ML estimates for possibly hypothetical materials (not calculations):

Crystal & Symmetry & System & Theory & Remark & Formation energy with Fermi level at valence band top (charge 0) [eV] \\
\hline
K2 Na1 Nb1 Se4 & I-42m & bismuth-on-selenium substitution, Δμ at the growth limit of lowest defect ΔH_f & ML-r²SCAN+rVV10 with HSE06 band edges & further charges may be stable & 2.1 \\
Cu2HgSiTe3S & Cm & Ni on Cu's site, in the growth that favours it most & ML-r²SCAN+rVV10 with HSE06 band edges & further charges may be stable & 1.1 \\
Ru2Si3 & Pbcn & O on Si's site, in the growth that favours it most & ML-r²SCAN with HSE06 band edges & further charges may be stable & 3.5 \\
SrTa2O6 & C2/m & Sr vacancy, in the growth that favours it most & ML-r²SCAN with HSE06 band edges & further charges may be stable & 4.7 \\
Al2 In1 P3 & Cc & antimony-on-indium substitution, Δμ at the growth limit of lowest defect ΔH_f & ML-r²SCAN with HSE06 band edges & further charges may be stable & 1.7 \\
Ag1 S2 Y1 & Pnma & silver vacancy, Δμ at the growth limit of lowest defect ΔH_f & ML-r²SCAN with HSE06 band edges & further charges may be stable & 1.0 \\
Ga1 S5 Sc1 Sr2 & Cmc2₁ & oxygen-on-sulfur substitution, Δμ at the growth limit of lowest defect ΔH_f & ML-r²SCAN with HSE06 band edges & further charges may be stable & 1.0 \\
Al2 B2 Ba1 O7 & R32 & strontium-on-barium substitution, Δμ at the growth limit of lowest defect ΔH_f & ML-r²SCAN with HSE06 band edges & further charges may be stable & 0.4 \\
O9 Sc4 Sr3 & R3 & yttrium-on-oxygen substitution, Δμ at the growth limit of lowest defect ΔH_f & ML-r²SCAN with HSE06 band edges & further charges may be stable & 4.5 \\
ScNiSb & F-43m & C on Sb's site, in the growth that favours it most & ML-r²SCAN with HSE06 band edges & further charges may be stable & 3.9 \\
Ga4 Ge1 O8 & C2/m & interstitial oxygen, Δμ at the growth limit of lowest defect ΔH_f & ML-r²SCAN with HSE06 band edges & further charges may be stable & 3.1 \\
löllingite (FeAs₂) & - & tellurium-on-arsenic substitution, Δμ at the growth limit of lowest defect ΔH_f & ML-r²SCAN with HSE06 band edges & further charges may be stable & 0.9 \\
Al2 Se1 Si1 & I-42d & phosphorus-on-silicon substitution, Δμ at the growth limit of lowest defect ΔH_f & ML-r²SCAN with HSE06 band edges & further charges may be stable & 1.3 \\
Sb2 Se3 & R-3m & antimony vacancy, Δμ at the growth limit of lowest defect ΔH_f & ML-r²SCAN+rVV10 with HSE06 band edges & further charges may be stable & 0.4 \\
PrBO3 & Pnma & F on O's site, in the growth that favours it most & ML-r²SCAN with HSE06 band edges & further charges may be stable & 2.4 \\
KDyS2 & R-3m & Zr on Dy's site, in the growth that favours it most & ML-r²SCAN+rVV10 with HSE06 band edges & further charges may be stable & 0.4 \\
Bi2 S1 Te2 & R-3m & tellurium-on-bismuth antisite defect, Δμ at the growth limit of lowest defect ΔH_f & ML-r²SCAN+rVV10 with HSE06 band edges & further charges may be stable & 0.9 \\
Er1 F1 Mo1 O4 & P2₁/c & hydrogen interstitial, Δμ at the growth limit of lowest defect ΔH_f & ML-r²SCAN with HSE06 band edges & further charges may be stable & 1.3 \\
SrMg4O5 & C2/m & I on O's site, in the growth that favours it most & ML-r²SCAN with HSE06 band edges & further charges may be stable & 5.4 \\
Mg1 O5 Te2 & P2₁/c & nitrogen-on-tellurium substitution, Δμ at the growth limit of lowest defect ΔH_f & ML-r²SCAN with HSE06 band edges & further charges may be stable & 3.8 \\
Ag2 As1 O6 V1 & P-1 & nickel-on-vanadium substitution, Δμ at the growth limit of lowest defect ΔH_f & ML-r²SCAN with HSE06 band edges & further charges may be stable & 3.3 \\
As1 Au1 Ge1 & C2 & oxygen-on-arsenic substitution, Δμ at the growth limit of lowest defect ΔH_f & ML-r²SCAN with HSE06 band edges & further charges may be stable & 2.3 \\
Ag1 Cd1 Ga1 Se3 & C2 & silver-on-cadmium antisite defect, Δμ at the growth limit of lowest defect ΔH_f & ML-r²SCAN+rVV10 with HSE06 band edges & further charges may be stable & 0.6 \\
Ba2 Bi1 In1 S5 & Cmc2₁ & carbon-on-bismuth substitution, Δμ at the growth limit of lowest defect ΔH_f & ML-r²SCAN+rVV10 with HSE06 band edges & further charges may be stable & 3.3 \\